A fitted model's guesses for real and hypothetical materials (not calculations)

[ML-DFT-r2SCAN] MgHf4C5 (P-4m2): F_vib including zero-point energy at 200 K = 57.0 meV per atom
[ML-DFT-r2SCAN] Fr5ThF9 (Cmc21): F_vib including zero-point energy at 200 K = -8.8 meV per atom
[ML-DFT-r2SCAN] NaTaO3 (Pna21): F_vib including zero-point energy at 200 K = 48.5 meV per atom
[ML-DFT-r2SCAN] CaTi4(SbO4)6 (R-3): F_vib including zero-point energy at 200 K = 65.1 meV per atom
[ML-r²SCAN+rVV10] InSiS (P-3m1): F_vib including zero-point energy at 200 K = 20.7 meV per atom
[ML-r²SCAN+U] NiSb2F8 (C2/c): F_vib including zero-point energy at 200 K = 28.2 meV per atom
[ML-DFT-r2SCAN] Ir2ZrGe (P4mm): F_vib including zero-point energy at 200 K = 2.5 meV per atom
[ML-DFT-r2SCAN] Y6Nb2S3O11 (P2_12_12_1): F_vib including zero-point energy at 200 K = 46.4 meV per atom
[ML-r²SCAN+rVV10] Zn5Te4Se (I4_122): F_vib including zero-point energy at 200 K = -10.3 meV per atom
[ML-DFT-r2SCAN] HfAgSn (P6_3mc): F_vib including zero-point energy at 200 K = -13.7 meV per atom
[ML-r²SCAN+rVV10] hafnium pentatelluride (HfTe5) (Cmcm): F_vib including zero-point energy at 200 K = -20.5 meV per atom
[ML-DFT-r2SCAN] YAsS4 (I4_1/acd): F_vib including zero-point energy at 200 K = 19.8 meV per atom
[ML-r²SCAN+rVV10] K3YCl6 (P2_1/c): F_vib including zero-point energy at 200 K = -8.8 meV per atom
[ML-DFT-r2SCAN] TaGa2AuO6 (R3): F_vib including zero-point energy at 200 K = 49.9 meV per atom
[ML-DFT-r2SCAN] bismuth tetrathiophosphate (BiPS4) (P1): F_vib including zero-point energy at 200 K = 19.0 meV per atom
[ML-r²SCAN+rVV10] La20Be3CuS32 (I-4): F_vib including zero-point energy at 200 K = 12.3 meV per atom
[ML-r²SCAN+rVV10] Ba3AlSb3 (Cmce): F_vib including zero-point energy at 200 K = -19.8 meV per atom
[ML-DFT-r2SCAN] Pt2HfO6 (P4_2/mnm): F_vib including zero-point energy at 200 K = 62.0 meV per atom
[ML-DFT-r2SCAN] YBe12Al6 (R-3m): F_vib including zero-point energy at 200 K = 67.0 meV per atom
[ML-DFT-r2SCAN] La9AlGe3S21 (R3): F_vib including zero-point energy at 200 K = 14.8 meV per atom
[ML-r²SCAN+U] VP4O12 (C2/m): F_vib including zero-point energy at 200 K = 92.4 meV per atom
[ML-r²SCAN+rVV10] SrAg2SiSe4 (I222): F_vib including zero-point energy at 200 K = -9.2 meV per atom
[ML-DFT-r2SCAN] Co2ScSn (Fm-3m): F_vib including zero-point energy at 200 K = 17.6 meV per atom
[ML-DFT-r2SCAN] La3NiGe3 (C2/m): F_vib including zero-point energy at 200 K = -9.2 meV per atom
[ML-r²SCAN+rVV10] Ca3Mg2S12N2 (R3): F_vib including zero-point energy at 200 K = 30.1 meV per atom
[ML-r²SCAN+U] Rb3Fe2F9 (P6_3/mmc): F_vib including zero-point energy at 200 K = 20.8 meV per atom
[ML-DFT-r2SCAN] SrLaAg2 (P4/nmm): F_vib including zero-point energy at 200 K = -31.7 meV per atom
[ML-r²SCAN+rVV10] Rb3GaSi2SbS3 (R-3m): F_vib including zero-point energy at 200 K = 2.7 meV per atom
[ML-DFT-r2SCAN] SmNbAsO (P4/nmm): F_vib including zero-point energy at 200 K = 22.7 meV per atom
[ML-DFT-r2SCAN] PdGaO2 (Pna2_1): F_vib including zero-point energy at 200 K = 43.7 meV per atom
[ML-DFT-r2SCAN] Sr3MoO6 (R-3): F_vib including zero-point energy at 200 K = 43.8 meV per atom
[ML-r²SCAN+rVV10] Be3Tl6GeCl14 (C2/m): F_vib including zero-point energy at 200 K = -9.5 meV per atom